ML estimates (not calculations)

[ML-r2SCAN+rVV10 with HSE06 band edges] TaN(110)–1L MoSe2 interface (remark: this method failed a lab check): electron barrier = 0.6 eV
[ML-r2SCAN+rVV10 with HSE06 band edges] Bi(0001)–1L Bi2Se3 interface (remark: this method failed a lab check): electron barrier = -0.8 eV
[ML-r2SCAN+rVV10 with HSE06 band edges] monolayer PdS2 on Mo(110) (remark: this method failed a lab check): electron barrier = 1.1 eV
[ML-r2SCAN+rVV10 with HSE06 band edges] Ag(110)–1L GaTe interface (remark: this method failed a lab check): electron barrier = 0.4 eV
[ML-r2SCAN+rVV10 with HSE06 band edges] ZrSiS–1L SnSe interface (remark: this method failed a lab check): electron barrier = 1.3 eV
[ML-r2SCAN+rVV10 with HSE06 band edges] monolayer SnS2 on Ga(010) (remark: this method failed a lab check): electron barrier = 0.8 eV
[ML-r2SCAN+rVV10 with HSE06 band edges] HfTe2–1L SnS2 interface (remark: this method failed a lab check): electron barrier = 0.3 eV
[ML-r2SCAN+rVV10 with HSE06 band edges] Cd(10-10)–1L Sb2Te3 interface (remark: this method failed a lab check): electron barrier = -0.2 eV
[ML-r2SCAN+rVV10 with HSE06 band edges] monolayer Bi2Se3 on W(110) (remark: this method failed a lab check): electron barrier = -0.4 eV
[ML-r2SCAN+rVV10 with HSE06 band edges] TaSe2–1L PbI2 interface (remark: this method failed a lab check): electron barrier = 1.4 eV
[ML-r2SCAN+rVV10 with HSE06 band edges] monolayer MoSSe (Se side down) on IrTe2 (remark: this method failed a lab check): electron barrier = 1.2 eV
[ML-r2SCAN+rVV10 with HSE06 band edges] Pt(100)–1L phosphorene interface (remark: this method failed a lab check): electron barrier = 0.3 eV
[ML-r2SCAN+rVV10 with HSE06 band edges] Rh(110)–1L HfS2 interface (remark: this method failed a lab check): electron barrier = 0.6 eV
[ML-r2SCAN+rVV10 with HSE06 band edges] monolayer BiOBr on PdBi2 (remark: this method failed a lab check): electron barrier = -0.4 eV
[ML-r2SCAN+rVV10 with HSE06 band edges] VS2–1L GeS interface (remark: this method failed a lab check): electron barrier = 2.1 eV
[ML-r2SCAN+rVV10 with HSE06 band edges] Ir(110)–1L SnSe2 interface (remark: this method failed a lab check): electron barrier = 0.3 eV
[ML-r2SCAN+rVV10 with HSE06 band edges] AuAl2(111)–1L arsenene interface (remark: this method failed a lab check): electron barrier = 0.6 eV
[ML-r2SCAN+rVV10 with HSE06 band edges] VTe2–1L GaTe interface (remark: this method failed a lab check): electron barrier = 1.2 eV
[ML-r2SCAN+rVV10 with HSE06 band edges] monolayer InSe on Ir(110) (remark: this method failed a lab check): electron barrier = 0.7 eV
[ML-r2SCAN+rVV10 with HSE06 band edges] Zn(0001)–1L SnSe2 interface (remark: this method failed a lab check): electron barrier = 0.1 eV
[ML-r2SCAN+rVV10 with HSE06 band edges] monolayer phosphorene on Al(111) (remark: this method failed a lab check): electron barrier = 0.4 eV
[ML-r2SCAN+rVV10 with HSE06 band edges] Cu(111)–1L SnS2 interface (remark: this method failed a lab check): electron barrier = 0.3 eV
[ML-r2SCAN+rVV10 with HSE06 band edges] Os(0001)–1L Sb2Te3 interface (remark: this method failed a lab check): electron barrier = -0.2 eV
[ML-r2SCAN+rVV10 with HSE06 band edges] TaSe2–1L GeS interface (remark: this method failed a lab check): electron barrier = 2.1 eV
[ML-r2SCAN+rVV10 with HSE06 band edges] Sn(101)–1L MoSSe (Se side down) interface (remark: this method failed a lab check): electron barrier = 0.9 eV
[ML-r2SCAN+rVV10 with HSE06 band edges] Td-WTe2–1L WSi2N4 interface (remark: this method failed a lab check): electron barrier = 1.6 eV
[ML-r2SCAN+rVV10 with HSE06 band edges] CoSi2(111)–1L PtTe2 interface (remark: this method failed a lab check): electron barrier = 0.9 eV
[ML-r2SCAN+rVV10 with HSE06 band edges] TiC(100)–1L α-In2Se3 (octahedral In down) interface (remark: this method failed a lab check): electron barrier = -0.4 eV
[ML-r2SCAN+rVV10 with HSE06 band edges] In(101)–1L HfSe2 interface (remark: this method failed a lab check): electron barrier = 0.2 eV
[ML-r2SCAN+rVV10 with HSE06 band edges] Ir(111)–1L SnS interface (remark: this method failed a lab check): electron barrier = 1.0 eV
[ML-r2SCAN+rVV10 with HSE06 band edges] Ag(100)–1L Bi2Se3 interface (remark: this method failed a lab check): electron barrier = -0.9 eV
[ML-r2SCAN+rVV10 with HSE06 band edges] monolayer InSe on Fe(110) (remark: this method failed a lab check): electron barrier = 0.7 eV